Estimates, from a fitted model

compound | ML-estimated longitudinal sound velocity [km s⁻¹]
TeNiSb: 4.33
Ga$_{0.95}$Ni$_{0.05}$: 4.19
VGe$_{2}$ (vanadium digermanide): 6.0
YAgSe$_{2}$: 3.76
Cs3SnBr5: 2.21
Cu$_{2}$Ga$_{0.26}$Ge$_{0.74}$Se$_{3}$: 3.90
ZrFeP: 6.7
Cu$_{0.1}$Tl$_{0.9}$ScTe$_{2}$: 3.10
Er$_{2}$Si$_{3}$SnPt$_{2}$O$_{11}$: 5.5
ErMn$_{4}$P$_{4}$ [P1, No. 1]: 5.6
Tb2Ni2Ge3: 4.74
Ga$_{0.05}$Al$_{0.95}$RhO$_{3}$: 7.8
Nb$_{5}$FeSiB$_{2}$: 7.2
KYSn$_{7}$Se$_{9}$S$_{7}$: 3.04
K$_{0.3}$Ga$_{1.7}$S$_{3}$ [Cc, No. 9]: 4.24